Q: What does ML-r2SCAN+rVV10 give for a film of Rh(001) on TaN-terminated tungsten carbide-structured TaN(10−11) (remark: this method failed a lab check)?
A: The work of separation is 4.55 J/m².

Q: What does ML-r2SCAN+rVV10 with HSE06 band edges give for the P-AuBr(001)/hexagonal AlN(10-10) heterojunction?
A: The valence offset (film less substrate) is 0.76 eV.

Q: What does ML-r2SCAN+rVV10 give for PdIn<sub>3</sub>Nb<sub>12</sub>Na<sub>2</sub> (P4mm, no. 99)?
A: The predicted band gap is 0.00 eV.

Task: estimate the ML-RPBE result for Ir<sub>6</sub>Ti<sub>3</sub>ScN<sub>2</sub>(114) (Pmmm, no. 47).
Answer: adsorption energy of N by RPBE -0.65 eV